Values estimated by a neural network for materials that may not exist (not calculations):

With ML-DFT-r2SCAN, we obtain for CaTiThO5 (C2/c, monoclinic) a binding energy of the electron polaron of 324 meV.
Calculations on Be2Ga5Si4GeN13 (I-42m) with ML-DFT-r2SCAN yield a binding energy of the electron polaron of 74 meV.
With ML-r2SCAN+U, we obtain for neodymium cobaltite (Pnma, orthorhombic) a binding energy of the electron polaron of 99 meV.
With ML-DFT-r2SCAN, we obtain for BaTaF7 (P21/m) a binding energy of the electron polaron of 427 meV.
With ML-DFT-r2SCAN, we obtain for SrB2Se4 (P2_1/c, monoclinic) a binding energy of the electron polaron of 56 meV.
With ML-r2SCAN+rVV10 and r2SCAN, we obtain for Ga2H15C8N4Cl7 (C2/c, monoclinic) a binding energy of the electron polaron of 142 meV.
With ML-r2SCAN+rVV10 and r2SCAN, we obtain for ordered ZnTe0.5S0.5 (Cm, monoclinic) a binding energy of the electron polaron of 12 meV.
With ML-r2SCAN+rVV10 and r2SCAN, we obtain for Fr2ZnF4 (I4/mmm) a binding energy of the electron polaron of 126 meV.
With ML-DFT-r2SCAN, we obtain for Li2PdF6 (P4_2/mnm, tetragonal) a binding energy of the electron polaron of 306 meV.
Calculations on Sr2ZnBiAs (Cmc2_1, orthorhombic) with ML-r2SCAN+rVV10 and r2SCAN yield a binding energy of the electron polaron of 7 meV.
With ML-r2SCAN+rVV10 and r2SCAN, we obtain for BiLuTe3 (P2_1/m, monoclinic) a binding energy of the electron polaron of 14 meV.
With ML-DFT-r2SCAN, we obtain for Sr4P2O (P212121) a binding energy of the electron polaron of 44 meV.
With ML-DFT-r2SCAN, we obtain for Ac2SiO5 (C2/c) a binding energy of the electron polaron of 135 meV.
With ML-r2SCAN+rVV10 and r2SCAN, we obtain for cesium iodide (Pm-3m, cubic) a binding energy of the electron polaron of 43 meV.
With ML-DFT-r2SCAN, we obtain for Dy3InO6 (Cmc21) a binding energy of the electron polaron of 114 meV.
With ML-DFT-r2SCAN, we obtain for Mg2Ga2B2Te2S5 (C2/m, monoclinic) a binding energy of the electron polaron of 33 meV.